Surrogate-model predictions

- θ-Al2O3, F on O's site next to Se on O's site: ML-predicted HSE06 binding energy for E_F pinned at mid-gap 0.31 eV
- zinc-blende GaAs (F-43m), F_As substitution beside copper in place of one gallium atom: estimated HSE06 (remark: shallow levels aren't counted) location of ε(0/-2) above the valence band edge 1.32 eV
- Si-I, substitutional N on the Si site directly beside an extra Na atom between lattice sites: surrogate HSE06 binding energy when E_F lies at the valence band's top -0.16 eV
- 4H-SiC, nearest-neighbour pair of an interstitial Mn atom and Ge on the Si sublattice: ML-HSE06 binding energy for Ge_Si(0) + Mn_i(+3) → Ge_Si–Mn_i(+3) -0.1 eV